Machine-learning estimates (not first-principles results)

CaI$_{2}$(0001)/ZnCr$_{2}$O$_{4}$(110) interface, lattice match 2
functional: ML-r2SCAN+rVV10
remark: this method failed a lab check
work of separation: 0.3 J/m²

Al$_{3}$Cr/a-HfSiO$_{4}$
functional: ML-DFT (r2SCAN)
remark: a learned potential made the glass
work of adhesion W$_{ad}$ for rigid separation: 1.0 J/m²

La0.5Y0.5Al0.5Sc0.5O3/NaSbO3 on KNb0.5Sb0.5O3(001)
functional: an ML model of a dielectric-dependent hybrid + SOC
remark: this method failed a lab check
conduction-band edge of NaSbO$_{3}$ above that of La$_{0.5}$Y$_{0.5}$Al$_{0.5}$Sc$_{0.5}$O$_{3}$: -4.0 eV

V$_{2}$CrSi$_{6}$ (C222)
functional: ML-DFT (r2SCAN)
modulus of elasticity in shear: 164 GPa